Fm-3m Rh2P(110)/R-3m Sr3P2O8(01-12) stack, fit 2 | ML-r²SCAN+rVV10 with HSE06 band edges (remark: this method failed a lab check) | Schottky barrier to the conduction band 3.7 eV
P4/mmm SrNb4O6(001) on Cmcm CaPtO3(010) | ML-r²SCAN+rVV10 with HSE06 band edges (remark: this method failed a lab check) | Schottky barrier to the conduction band 0.9 eV
P63/mmc Tb(0001) on P4/mmm K2PtCl4(111) | ML-r²SCAN+rVV10 with HSE06 band edges (remark: this method failed a lab check; 4f levels left out) | Schottky barrier to the conduction band 0.5 eV
Fm-3m Co2FeAl(110)/P4_2/mnm MgF2(101) stack | ML-r²SCAN+rVV10 with HSE06 band edges (remark: this method failed a lab check) | Schottky barrier to the conduction band 3.3 eV
Fm-3m ThSe(100)/I4_1/amd TiO2(112) stack | ML-r²SCAN+rVV10 with HSE06 band edges (remark: this method failed a lab check) | Schottky barrier to the conduction band 0.1 eV
Fm-3m Au(110)/Fm-3m PbSe(100) stack | ML-r²SCAN+rVV10 with HSE06 band edges (remark: this method failed a lab check) | Schottky barrier to the conduction band -0.1 eV
Im-3m W(110)/R-3m AgInO2(01-12) stack | ML-r²SCAN+rVV10 with HSE06 band edges (remark: this method failed a lab check) | Schottky barrier to the conduction band -0.2 eV
Fm-3m CoSi2(110) on Imma Zn2SnO4(010) [spinel (110)] | ML-r²SCAN+rVV10 with HSE06 band edges (remark: this method failed a lab check) | Schottky barrier to the conduction band 0.2 eV
Pm-3m BaNbO3(100)/Fm-3m PbTe(111) stack | ML-r²SCAN+rVV10 with HSE06 band edges (remark: this method failed a lab check) | Schottky barrier to the conduction band -0.7 eV
I4/mmm Gd2BiO2(101)/P-3m1 La2O3(01-11) stack | ML-r²SCAN+rVV10 with HSE06 band edges (remark: this method failed a lab check; 4f levels left out) | Schottky barrier to the conduction band 1.8 eV
Fm-3m Ni(100)/I4_1/a SrWO4(001) stack | ML-r²SCAN+rVV10 with HSE06 band edges (remark: this method failed a lab check) | Schottky barrier to the conduction band 1.4 eV
Pm-3m BaMoO3(100) on R-3 CaPtF6(01-12) | ML-r²SCAN+rVV10 with HSE06 band edges (remark: this method failed a lab check) | Schottky barrier to the conduction band 1.3 eV
P4/mmm TiAl(110)/Fd-3m ZnGa2O4(100) stack | ML-r²SCAN+rVV10 with HSE06 band edges (remark: this method failed a lab check) | Schottky barrier to the conduction band 0.5 eV
Pm-3m CoAl(100)/P4_2/mnm MgF2(100) stack | ML-r²SCAN+rVV10 with HSE06 band edges (remark: this method failed a lab check) | Schottky barrier to the conduction band 2.4 eV
P4/mmm TiAl(101)/P2_1/c TaON(111) stack | ML-r²SCAN+rVV10 with HSE06 band edges (remark: this method failed a lab check) | Schottky barrier to the conduction band 0.3 eV
Fm-3m NdSb(100)/F-43m ZnTe(100) stack | ML-r²SCAN+rVV10 with HSE06 band edges (remark: this method failed a lab check; 4f levels left out) | Schottky barrier to the conduction band 1.5 eV
Fd-3m YPt2(100) on Fm-3m CaTe(100) | ML-r²SCAN+rVV10 with HSE06 band edges (remark: this method failed a lab check) | Schottky barrier to the conduction band 0.7 eV
I4_1/amd Sn(110)/Pnma YF3(010) stack | ML-r²SCAN+rVV10 with HSE06 band edges (remark: this method failed a lab check) | Schottky barrier to the conduction band 3.9 eV
Pm-3n Mo3Si(111)/Pnma CuSbS2(001) stack | ML-r²SCAN+rVV10 with HSE06 band edges (remark: this method failed a lab check) | Schottky barrier to the conduction band 0.7 eV
Cmcm CrB(111) on P41212 CO2(001) | ML-r²SCAN+rVV10 with HSE06 band edges (remark: this method failed a lab check) | Schottky barrier to the conduction band 3.4 eV
F-43m NiMnSb(111)/Fm-3m SrF2(111) stack | ML-r²SCAN+rVV10 with HSE06 band edges (remark: this method failed a lab check) | Schottky barrier to the conduction band 2.3 eV
P2_1/c MoO2(10-1)/P6_3/mmc InGaO3(10-10) stack | ML-r²SCAN+rVV10 with HSE06 band edges (remark: this method failed a lab check) | Schottky barrier to the conduction band 0.4 eV
Cmcm YSi(001)/Amm2 BaTiO3(010) stack | ML-r²SCAN+rVV10 with HSE06 band edges (remark: this method failed a lab check) | Schottky barrier to the conduction band 0.1 eV
Fm-3m ScS(100)/P-43m Cu3TaS4(110) stack | ML-r²SCAN+rVV10 with HSE06 band edges (remark: this method failed a lab check) | Schottky barrier to the conduction band 0.7 eV
Fm-3m ScAs(100)/Ia-3 Dy2O3(110) stack | ML-r²SCAN+rVV10 with HSE06 band edges (remark: this method failed a lab check; 4f levels left out) | Schottky barrier to the conduction band 1.9 eV
Pnma NiSi(111) on R-3m CaCN2(01-12) | ML-r²SCAN+rVV10 with HSE06 band edges (remark: this method failed a lab check) | Schottky barrier to the conduction band 2.3 eV
Pbcn V2C(111)/P-3m1 SrMg2N2(10-11) stack | ML-r²SCAN+rVV10 with HSE06 band edges (remark: this method failed a lab check) | Schottky barrier to the conduction band 0.6 eV
P63/mmc Cr2AlC(0001) on Fm-3m Na2Te(111), fit 2 | ML-r²SCAN+rVV10 with HSE06 band edges (remark: this method failed a lab check) | Schottky barrier to the conduction band -0.1 eV
Pnma Co2Si(100)/Pnna BiTaO4(010) stack | ML-r²SCAN+rVV10 with HSE06 band edges (remark: this method failed a lab check) | Schottky barrier to the conduction band 1.6 eV
Pm-3m Cu3Au(100)/P2/c ScTaO4(010) stack | ML-r²SCAN+rVV10 with HSE06 band edges (remark: this method failed a lab check) | Schottky barrier to the conduction band 1.4 eV
P-6m2 NbN(10-10) on Fm-3m SrO(100), fit 2 | ML-r²SCAN+rVV10 with HSE06 band edges (remark: this method failed a lab check) | Schottky barrier to the conduction band 4.0 eV
P6_3/mmc Cr2AlC(10-10)/P6_3/mmc BN(0001) stack | ML-r²SCAN+rVV10 with HSE06 band edges (remark: this method failed a lab check) | Schottky barrier to the conduction band 2.5 eV